PdCu3/3C-SiC (110) Schottky contact by ML-r2SCAN with HSE06 band edges (remark: this method failed a lab check) -> Φ_Bn 0.6 eV
indium phosphide/zinc telluride heterostructure on GaSb(001) by ML-HSE06 + spin-orbit coupling (remark: this method failed a lab check) -> valence band offset ΔE_v (positive if lower in the second layer) -0.2 eV
amorphous W56Bi30Zn14 oxide by ML-r2SCAN+rVV10 (remark: a learned potential made the glass) -> energy of formation ΔE_f -2.0 eV atom⁻¹
orthorhombic MnCu2Sn3 (Cmmm), (001) surface plane by ML-r2SCAN -> E_surf 0.8 J/m^2
cubic Y2Ni21B6 (Fm-3m), pair of B_Ni and Ni_B antisite defects, charge: 0 by ML-r2SCAN -> formation energy of a close antisite pair 2.0 eV
tetragonal AgPb2Mg2V3O12 (I41/acd) by ML-r2SCAN+U -> electron band mass 8 m0
Rh2Ge/AlGaSb2 (001) Schottky contact by ML-r2SCAN -> interfacial energy γ 0.2 J/m^2
crystalline Ru3Ir on amorphous ZrO2 by ML-r2SCAN (remark: a learned potential made the glass; this method failed a lab check) -> effective work function 4.7 eV
tetragonal Pd3Co2 (I4/mmm), (105) surface plane by ML-r2SCAN -> E_surf 1.7 J/m^2
orthorhombic Fe6SiB2 (Immm) by ML-r2SCAN, quasi-harmonic to first order -> r²SCAN orientation-averaged coefficient of linear thermal expansion at room temperature 10 ×10⁻⁶ K⁻¹
MnS2 (2L) by ML-r2SCAN+rVV10 (remark: this method failed a lab check) -> work of adhesion (W_ad) 0.30 J/m^2
orthorhombic SrGeN2 (Pbca), (001) surface plane, from the bulk band edges by ML-HSE06 -> ionization potential (IP) 4.5 eV
rhombohedral Mo3Se4 (R-3), (10-11) surface plane by ML-BEEF-vdW, on RPBE's structures -> BEEF-vdW-computed energy of adsorption for CO -1.1 eV
monoclinic ordered LiI0.25Cl0.75 (C2/c), at 300 K by ML-r2SCAN -> isotopically pure lattice thermal conductivity 1.2 W/(m K)
BaCaGdNbO6 (P222) by ML-r2SCAN -> electron band mass 1.2 m0
amorphous SiO2/HfO2 gate stack with 50% Eu–50% Mg oxide dipole layer by ML-r2SCAN (remark: a learned potential made the glass; this method failed a lab check; the HfO2 is largely crystalline) -> V_th shift -0.40 V
Ca3Fe2O5Cl2 (I4/mmm), at 300 K by ML-r2SCAN+U+rVV10 -> isotopically pure lattice thermal conductivity 3.0 W/(m K)
amorphous Ga0.9Hf0.1O1.13N0.28 on top of single-layer molybdenum disulfide by ML-r2SCAN with hybrid band edges (remark: a learned potential made the glass; this method failed a lab check) -> conduction band offset (insulator relative to the semiconductor) 0.4 eV
amorphous Ge38Ga42Te20 by ML-r2SCAN with HSE06's shift (remark: a learned potential made the glass; this method failed a lab check) -> predicted Tauc optical gap 0.6 eV
amorphous Pr0.7Sc0.3O1.5 on GaN by ML-r2SCAN with hybrid band edges (remark: a learned potential made the glass; this method failed a lab check; 4f levels left out) -> conduction band offset (insulator relative to the semiconductor) 1.6 eV
monoclinic KNaAgSb (P21/m), temperature: 300 by ML-r2SCAN+rVV10 -> isotope-pure κ_ph at room temperature, averaged over directions (BTE, r2SCAN) 1.1 W/(m K)
trigonal La8Zn3Sn3 (P321), (30-32) surface plane by ML-r2SCAN -> work function φ 3.1 eV
cubic zinc selenide (110)/rock-salt sodium iodide (100) stack by ML-r2SCAN+rVV10 (remark: this method failed a lab check) -> ideal work of separation (W_sep) 0.2 J/m^2
monoclinic Ag2P2O5F2 (C2/c) by ML-r2SCAN+rVV10 -> predicted band gap 2.5 eV
amorphous Ti66Al34 oxide by ML-r2SCAN (remark: a learned potential made the glass) -> DC dielectric constant 21
β-Al0.5Ga1.5O3/β-Al0.5In0.25Ga1.25O3 on β-In0.25Ga1.75O3(010) by an ML model of a dielectric-dependent hybrid + spin-orbit coupling (remark: this method failed a lab check) -> conduction band offset ΔE_c (positive if lower in the first layer) -0.2 eV
triclinic Cs3Nb3Te3CO20 (P-1) by ML-r2SCAN -> isotope-pure κ_ph at room temperature, averaged over directions (BTE, r2SCAN) 1.1 W/(m K)
Ca2LaInO (P4/mmm) by ML-r2SCAN (remark: without LO-TO splitting) -> highest Γ-point phonon frequency 317 cm⁻¹
zinc-blende zinc telluride (110)/rhombohedral cesium dichloroiodide (12-32) by ML-r2SCAN+rVV10 with HSE06 band edges -> valence band offset ΔE_v (positive if lower in the substrate) 1.8 eV
Ba2Nb6VO10 (F-43m), (110) surface by ML-r2SCAN -> work function φ 2.8 eV
monoclinic Cu2Ni3As2Se4 (C2/m) by ML-r2SCAN+rVV10 -> predicted band gap 0.0 eV
orthorhombic Ti5NbAsC3Se (Cmcm) by ML-r2SCAN -> E_form -1.1 eV atom⁻¹